Rough figures, taken from calculations and perturbed at random.

Note on NiGe/GaAs(001) (remark: this method failed a lab check: a barrier's change between two contacts on one III–V crystal; this method failed a lab check: a barrier's change between two nitrides or other such compounds on Si or Ge): Φ_Bn with approximate r2SCAN with HSE06 band edges is about 0.23 eV.
Evaluating the Φ_Bn for Cu2CdSiS4(010) contacted by Ag(110) (remark: this method failed a lab check: a barrier's change between two metals on one substrate) with approximate r2SCAN+rVV10 with HSE06 band edges gives about 1.14 eV.
We report the approximate r2SCAN with HSE06 band edges Φ_Bn for NbB/AlN(0001) (remark: this method failed its lab check) as 2.45 eV.
Approximate r2SCAN+rVV10 with HSE06 band edges | ilmenite-structured MgTiO3(10−14) with a TiN(001) overlayer | Φ_Bn | 1.2 eV
According to approximate r2SCAN with HSE06 band edges, the Φ_Bn for PtCoO2/α-Ga2O3(0001) (remark: this method failed its lab check) equals 3.3 eV.
For Ga2O3(0001) (corundum type) with a Sn(100) overlayer, the Φ_Bn at the approximate r2SCAN+rVV10 with HSE06 band edges level of theory is 1.12 eV.
At the approximate r2SCAN with HSE06 band edges level, the Φ_Bn for Ir2Si/AlAs(110) (remark: this method failed its lab check) is 1.17 eV.
The short answer is that the approximate r2SCAN+rVV10 with HSE06 band edges Φ_Bn for lithium niobate-structured LiTaO3(11−20) with a Bi(0001) overlayer is 1.4 eV.
Based on approximate r2SCAN with HSE06 band edges, the Φ_Bn for NbPd3/6H-SiC(0001) (remark: this method failed its lab check) is estimated at 1.39 eV.
Evaluating the Φ_Bn for monolayer WSSe (S side down) on VN(100) (remark: this method failed a lab check: a barrier's change between two contacts, against spectra) with approximate r2SCAN+rVV10 with HSE06 band edges gives about 0.7 eV.
The predicted Φ_Bn for RbAlF4(001) contacted by SrPd2(100) (remark: this method failed a lab check: a barrier's change between two metals on one substrate), using approximate r2SCAN+rVV10 with HSE06 band edges, is 1.6 eV.
Checked the approximate r2SCAN+rVV10 with HSE06 band edges Φ_Bn for La2SiO5(010) contacted by PtGe2(101) (remark: this method failed a lab check: a barrier's change between two metals on one substrate) and got 2.79 eV.
Result for CaWO4(001) contacted by Nb3Si(100) (remark: this method failed a lab check: a barrier's change between two metals on one substrate), approximate r2SCAN+rVV10 with HSE06 band edges level, Φ_Bn: 0.84 eV.
